Surrogate-model predictions

Calculations on I4/mmm In(101) on P-3m1 MgAl2C2(10-11) with ML-estimated r2SCAN+rVV10 (remark: this method failed a lab check: work of separation) yield a work of separation W_sep of 0.83 J m-2.